Approximate values: calculated results with some random noise added.

The entry for Ga for Ge in the film (site 1, with 5 Ti and 1 Ge as neighbours) at a contact of amorphous Ti0.50(Si,Ge)0.50 on Si0.5Ge0.5, sample 13 records the approximate HSE06+SOC segregation energy ΔE_seg vs. bulk as -0.9 eV.
The approximate HSE06 hybrid DFT prediction for the trap level Et − Ev (3-/2-) of C on N's site next to a vacancy of B in h-BN (P63/mmc) (remark: C_N–v_B(-3) may not be converged; C_N–v_B can rearrange into a lower defect) is 5.44 eV.
The approximate HSE06 hybrid DFT data give the E_seg (from bulk Ge) for F_i at the Ge/Si(111) heterointerface (sheet concentration of 1.95×10¹⁴ atoms/cm²) (remark: another sort of site lies lower) as about -0.05 eV.
For F-43m GaSb(100) on Cmce P(010), the approximate r2SCAN+rVV10 with HSE06 band edges conduction band offset of the film with respect to the substrate is about 0.9 eV.
Applied to interstitial O next to interstitial O in α-Al2O3 (R-3c) (remark: O_i–O_i(-4) may not be converged), approximate r2SCAN meta-GGA gives the trap level Et − Ev (4-/2-) as about 3.05 eV.
As for Fm-3m La(110) on Pnma PtSi(101), the interfacial work of separation with approximate r2SCAN+rVV10 comes out at 3.10 J m⁻².
In this work, the valence band offset of the first layer with respect to the second layer for GaN/In0.1875Al0.5Ga0.3125N on GaN(0001) (remark: this method failed a lab check: barrier for holes) at the approximate HSE06+SOC level is 0.0 eV.
Next is a defect pair of a scandium dopant on a hafnium site and copper in an interstitial position in monoclinic HfO₂, where approximate HSE06 hybrid DFT puts the metastable trap depth Ec − Et (2-/-) at about 0.72 eV.
With exchange and correlation described by approximate r2SCAN meta-GGA, the lowest energy found relative to the nearest-neighbour configuration for defects 3.56 Å apart in charge state 0 for a defect pair of a fluorine dopant on an oxygen site and a magnesium dopant on an aluminum site in corundum (Al₂O₃) is about 0.38 eV.
